Predictions of a model fitted to DFT for known or invented materials (not first-principles results)

TlMg₄Te₅ in I4/m / ML-r2SCAN+rVV10 / shear modulus of elasticity: 26.6 GPa
Ti2Cr3SnN2 in P-4m2 / ML-DFT (r2SCAN) / shear modulus of elasticity: 88 GPa